# Neural-network predictions (not simulated directly)

Calculations on KCeTeS [P-3m1] with ML-r²SCAN+rVV10 yield an energy separation to the next conduction band of the same spin of 0.01 eV.